crystal  space group  functional  lowest plasmon frequency [eV]
AcYTe6  Amm2  ML-r²SCAN+rVV10  15.0
La6Rh2Au  Immm  ML-r²SCAN  10.7
La2Au4Zn3Sn  P-4m2  ML-r²SCAN  11.3
MoCo2Si2  P4/mbm  ML-r²SCAN  22.8
Mg3Th3Bi  R-3m  ML-r²SCAN  12.4
Mg6ZnSn2Ir3  R-3m  ML-r²SCAN  14.9
La9Al11Ni2Pt6  I4mm  ML-r²SCAN  13.1
Ti2MoPb  P4/mmm  ML-r²SCAN  16.3
Hf3Co4Au  Pmmm  ML-r²SCAN  15.4
La5Sn3  P63/mcm  ML-r²SCAN  11.7
Nb5Al  Cmmm  ML-r²SCAN  20.1
Cd5AuS8  F-43m  ML-r²SCAN  9.7